compound, symmetry, functional, bulk modulus [GPa]
orthorhombic ordered Ba2.5Sr0.5Sb2, Cmcm, ML-r2SCAN+rVV10, 27